Predictions of a model fitted to DFT (not simulated directly).

With ML-r2SCAN+rVV10, we obtain for a SrGa$_{4}$(112)/YPt$_{3}$(100) stack (remark: this method failed a lab check) an interface separation energy of 3.6 J m⁻².
Calculations on a Lu(10$\bar{1}$0)/zinc-blende BN(110) stack, lattice match 2 with ML-r2SCAN+rVV10 (remark: this method failed a lab check) yield an interface separation energy of 2.3 J m⁻².
Calculations on an Ir$_{2}$Si(010)/K(110) stack with ML-r2SCAN+rVV10 (remark: this method failed a lab check) yield an interface separation energy of 1.5 J m⁻².
With ML-r2SCAN+rVV10, we obtain for P63/mmc TaS2(0001) on Fm-3m LiBr(100) (remark: this method failed a lab check) an interface separation energy of 0.2 J m⁻².
With ML-r2SCAN+rVV10, we obtain for a Na(110)/SrGa$_{4}$O$_{7}$(110) stack (remark: this method failed a lab check) an interface separation energy of 1.5 J m⁻².
Calculations on a TmTl(111)/t-ZrO$_{2}$(001) stack with ML-r2SCAN+rVV10 (remark: this method failed a lab check) yield an interface separation energy of 2.0 J m⁻².
With ML-r2SCAN+rVV10, we obtain for a cubic HfO$_{2}$(110)/InSb(100) stack (remark: this method failed a lab check) an interface separation energy of 0.7 J m⁻².
With ML-r2SCAN+rVV10, we obtain for a Mg$_{2}$Si(111)/Sr$_{3}$SiO(100) stack (remark: this method failed a lab check) an interface separation energy of 1.0 J m⁻².
Calculations on a Rh(100)/Te$_{2}$O$_{5}$(100) stack, lattice match 2 with ML-r2SCAN+rVV10 (remark: this method failed a lab check) yield an interface separation energy of 2.0 J m⁻².
Calculations on P-3m1 Sm2O2S(0001) on Fm-3m Rb2SnCl6(111) with ML-r2SCAN+rVV10 (remark: this method failed a lab check) yield an interface separation energy of 0.3 J m⁻².
Calculations on P-3m1 MgBr2(0001) on F-43m InP(111)B with ML-r2SCAN+rVV10 (remark: this method failed a lab check) yield an interface separation energy of 0.2 J m⁻².
With ML-r2SCAN+rVV10, we obtain for I-43m Li3NbO4(100) on I-42d CuInS2(110) (remark: this method failed a lab check) an interface separation energy of 0.5 J m⁻².